Machine-learning estimates for real and hypothetical materials (not calculations).

| Crystal | Space group | Theory | Result |
|---|---|---|---|
| tetragonal Y5Cu4Te3Se5S | No. 121 | ML-r2SCAN meta-GGA | ω_p 2.07 eV |
| triclinic ScV2B6 | No. 1 | ML-r2SCAN meta-GGA | ω_p 3.09 eV |
| LiInAg3 | P21/m | ML-r2SCAN, from the Fermi surface | mean plasma energy ħω_p 6.61 eV |
| tetragonal Ca6In5Ge2Au8 | No. 139 | ML-r2SCAN meta-GGA | ω_p 3.96 eV |
| rhombohedral Sr3LaSi4 | No. 166 | ML-r2SCAN meta-GGA | ω_p 2.16 eV |
| InTi3O2 | P63/mmc | ML-r2SCAN meta-GGA | ω_p 2.34 eV |
| orthorhombic Pd4PtCu3 | No. 71 | ML-r2SCAN meta-GGA | ω_p 4.65 eV |
| tetragonal Sr2Hg15As4Rh4 | No. 115 | ML-r2SCAN meta-GGA | ω_p 2.56 eV |
| tetragonal LaPdNiGa2 | No. 129 | ML-r2SCAN meta-GGA | ω_p 4.18 eV |
| orthorhombic BaPd6Au6 | No. 71 | ML-r2SCAN meta-GGA | ω_p 3.92 eV |
| trigonal Er2Hf13Zr3SnRu2 | No. 156 | ML-r2SCAN meta-GGA | ω_p 2.05 eV |
| monoclinic YAuZn3 | No. 11 | ML-r2SCAN meta-GGA | ω_p 4.41 eV |
| orthorhombic K3Au5Cd | No. 74 | ML-r2SCAN meta-GGA | ω_p 3.08 eV |
| Mg2Pt2Zn | Immm | ML-r2SCAN meta-GGA | ω_p 6.55 eV |
| tetragonal LaMg2Pd2 | No. 139 | ML-r2SCAN meta-GGA | ω_p 4.95 eV |
| monoclinic Sr5Fe2 | No. 15 | ML-r2SCAN meta-GGA | ω_p 1.34 eV |
| rhombohedral Y6Pd5Zn | No. 160 | ML-r2SCAN meta-GGA | ω_p 4.13 eV |
| monoclinic Y4Ni5Cu2 | No. 10 | ML-r2SCAN meta-GGA | ω_p 3.33 eV |
| tetragonal LiCu2As2 | No. 108 | ML-r2SCAN meta-GGA | intraband plasma energy at the r2SCAN level 4.87 eV |
| triclinic Mg3Mo | No. 2 | ML-r2SCAN meta-GGA | ω_p 3.71 eV |
| monoclinic Sc6Bi5N | No. 12 | ML-r2SCAN+rVV10 | ω_p 2.12 eV |
| monoclinic WNi2Pt2 | No. 12 | ML-r2SCAN meta-GGA | ω_p 3.74 eV |
| tetragonal La2ScIr3Ge4 | No. 115 | ML-r2SCAN meta-GGA | ω_p 3.71 eV |
| rhombohedral TaMo3S8 | No. 166 | ML-r2SCAN+rVV10 | ω_p 1.84 eV |